Neural-network predictions (not calculations)

an ML model of a dielectric-dependent hybrid + spin-orbit coupling predicts that β-Ga2O3/β-Al1.5Ga0.5O3 on β-Al1.25In0.25Ga0.5O3(010) (remark: this method failed a lab check) has a CBM of the second layer relative to the first layer of 1.52 eV.